Estimates for ideal, clean interfaces

ML-predicted r2SCAN+rVV10 predicts that P6/mmm ThNi2(0001) on F-43m GaAs(111)B (remark: this method failed a lab check: work of separation) has a work of interfacial separation of 3.08 J m⁻². ML-predicted r2SCAN+rVV10 predicts that TaAs2 (20-1) [C2/m] on a La2Si2O7 (001) [P2_1/c] substrate (remark: this method failed a lab check: work of separation) has a work of interfacial separation of 0.73 J m⁻². ML-predicted r2SCAN+rVV10 predicts that C2/m In2Ge2O7(010) on I41/a CaZnF4(101) has a work of interfacial separation of 1.37 J m⁻². ML-predicted r2SCAN+rVV10 predicts that Au (001) on ThO2 (110) (remark: this method failed a lab check: a work of adhesion's change between two substrates) has a work of separation (WoS) of 1 J m⁻². ML-predicted r2SCAN+rVV10 predicts that PbTiO3 (100) [P4mm] on an Y3Al5O12 (100) [Ia-3d] substrate has a work of interfacial separation of 1.8 J m⁻². ML-predicted r2SCAN+rVV10 gives Ru (0001) [P6_3/mmc] on a MnSb (10-10) [P6_3/mmc] substrate a work of interfacial separation of 2.95 J m⁻². ML-predicted r2SCAN+rVV10 predicts that YPtSb (100) [F-43m] on a MnF2 (110) [P4_2/mnm] substrate has a work of interfacial separation of 1.12 J m⁻². ML-predicted r2SCAN+rVV10 gives SrZrO3 (001) [Pnma] on a KZnF3 (110) [Pm-3m] substrate a work of interfacial separation of 2.25 J m⁻². ML-predicted r2SCAN+rVV10 predicts that SrNbO3 (010) [Pnma] on a Cu6Sn5 (001) [C2/c] substrate has a work of interfacial separation of 1.71 J m⁻². ML-predicted r2SCAN+rVV10 predicts that ScPd3 (110) [Pm-3m] on a Re (10-11) [P6_3/mmc] substrate has a work of interfacial separation of 4.19 J m⁻². ML-predicted r2SCAN+rVV10 gives Ga (010) on SrO (110) (remark: this method failed a lab check: a work of adhesion's change between two substrates) a work of separation (WoS) of 1.48 J m⁻². ML-predicted r2SCAN+rVV10 gives Ni(001) on HfSi(111) (FeB structure) (remark: this method has passed no lab check, and failed one on pairs that react) a work of separation (WoS) of 4.51 J m⁻². ML-predicted r2SCAN+rVV10 predicts that LaRh2 (100) [Fd-3m] on a PtSb (10-10) [P6_3/mmc] substrate has a work of interfacial separation of 2.81 J m⁻². ML-predicted r2SCAN+rVV10 predicts that Ta (100) [Im-3m] on a Nb2AlC (0001) [P6_3/mmc] substrate has a work of interfacial separation of 4.49 J m⁻². ML-predicted r2SCAN+rVV10 predicts that Ag (001) on LaScO3 (100) (remark: this method failed a lab check: a work of adhesion's change between two substrates) has a work of separation (WoS) of 0.93 J m⁻². ML-predicted r2SCAN+rVV10 predicts that CdSnP2 (100) [I-42d] on an AgLaOS (001) [P4/nmm] substrate has a work of interfacial separation of 0.97 J m⁻². ML-predicted r2SCAN+rVV10 predicts that P63/mmc Ti2GaC(0001) on Fm-3m HfO2(111) (remark: this method failed a lab check: work of separation) has a work of interfacial separation of 2.35 J m⁻². ML-predicted r2SCAN+rVV10 predicts that Pm-3m YPt3(110) on Fm-3m CaSe(100) (remark: this method failed a lab check: work of separation) has a work of interfacial separation of 1.56 J m⁻². ML-predicted r2SCAN+rVV10 gives AuZn (100) [Pm-3m] on a PtCoO2 (11-20) [R-3m] substrate a work of interfacial separation of 2.63 J m⁻². ML-predicted r2SCAN+rVV10 predicts that Na3OCl (100) [Pm-3m] on a HfSiO4 (110) [I4_1/amd] substrate has a work of interfacial separation of 0.82 J m⁻². ML-predicted r2SCAN+rVV10 gives TaAs (001) [I4_1md] on a MgF2 (110) [P4_2/mnm] substrate (remark: this method failed a lab check: work of separation) a work of interfacial separation of 0.82 J m⁻². ML-predicted r2SCAN+rVV10 predicts that P4/mbm Ta3B2(111) on I-42d CuInSe2(110) (remark: this method failed a lab check: work of separation) has a work of interfacial separation of 2.46 J m⁻². ML-predicted r2SCAN+rVV10 gives ThNi2 (0001) [P6/mmm] on a NiSb (0001) [P6_3/mmc] substrate a work of interfacial separation of 4.5 J m⁻². ML-predicted r2SCAN+rVV10 predicts that ZnGa2Se4 (100) [I-4] on an AlInP2 (001) [P-4m2] [zincblende (100)] substrate has a work of interfacial separation of 0.38 J m⁻².